Estimated by a model fitted to DFT

Q: What does ML-estimated hybrid DFT (HSE06) give for Cr migration by the interstitial mechanism in GaAs (F-43m) (zinc-blende, charge 0)?
A: The migration barrier is 0.9 eV.

Task: estimate the ML-estimated hybrid DFT (HSE06) result for manganese interstitial migration in α-quartz germanium oxide (q = +1).
Answer: migration barrier 0.25 eV

Q: What does ML-DFT (r2SCAN) give for diffusion of titanium-site bismuth via titanium vacancies in TiN (titanium(III) nitride)?
A: The migration barrier is 4.3 eV.

Q: What does surrogate DFT (r2SCAN) give for diffusion of indium-site barium via indium vacancies in InP (indium monophosphide) (q = -4)?
A: The migration barrier is 2.2 eV.